At the ML-r2SCAN+rVV10 with HSE06 band edges level, V(110) deposited on ZnTiO3(0001) (ilmenite type) shows an n-SBH of 0.71 eV. According to ML-r2SCAN+rVV10 with HSE06 band edges, V(110) deposited on Ga2O3(11−20) (corundum structure) has an n-SBH of 0.20 eV. According to ML-r2SCAN+rVV10 with HSE06 band edges, CuAu(101) deposited on La2SiO5(100) (X1 oxyorthosilicate type) has an n-SBH of 3.19 eV. At the ML-r2SCAN+rVV10 with HSE06 band edges level, Pt(001) on YAlO3(100) (orthorhombic perovskite structure) shows an n-SBH of 4.04 eV. According to ML-r2SCAN+rVV10 with HSE06 band edges, Pb(001) deposited on TeO2(101) (paratellurite type) has an n-SBH of 1.37 eV. At the ML-r2SCAN+rVV10 with HSE06 band edges level, Re(0001) deposited on KTaO3(110) (cubic perovskite type) shows an n-SBH of -0.20 eV. According to ML-r2SCAN+rVV10 with HSE06 band edges, Pb(001) deposited on La-terminated La2SiO5(010) (X1 oxyorthosilicate type) has an n-SBH of 2.48 eV. According to ML-r2SCAN+rVV10 with HSE06 band edges, Bi(0001) deposited on AlN(10−10) (wurtzite type) has an n-SBH of 3.20 eV. According to ML-r2SCAN+rVV10 with HSE06 band edges, Cu(111) deposited on Cu2O(111) (cuprite type) has an n-SBH of 0.96 eV. According to ML-r2SCAN+rVV10 with HSE06 band edges, Ca(111) deposited on KTaO3(110) (cubic perovskite type) has an n-SBH of -0.52 eV. According to ML-r2SCAN+rVV10 with HSE06 band edges, Rh(111) deposited on MgF2(100) (rutile type) has an n-SBH of 3.15 eV. According to ML-r2SCAN+rVV10 with HSE06 band edges, Co(0001) deposited on YAlO3(010) (orthorhombic perovskite type) has an n-SBH of 3.97 eV.